Learned estimates of DFT results for possibly hypothetical materials.

Pt7Ga3 in No. 186 | ML-r²SCAN | elastic constant (C13) 167 GPa